HfO2 (space group P21/c), Ti on Hf's site, in the growth that favours it most
functional: ML-r2SCAN with HSE06 band edges
remark: further charges may be stable
midgap formation energy: 0.78 eV

tetragonal BaPt3Si (space group I4mm, #107)
functional: ML-DFT-r2SCAN
Drude plasma frequency: 3.42 eV

Ti2PS2 (2L)
functional: ML-r2SCAN+rVV10
remark: this method failed a lab check
ideal work of separation: 0.371 J/m^2

tetragonal Li2GaAlS4 (space group I-4, #82), vacancy on the S sublattice (V_S)
functional: ML-r2SCAN with HSE06 band edges
remark: further charges may be stable
transition level ε(0/−1) measured from the VBM: 3.78 eV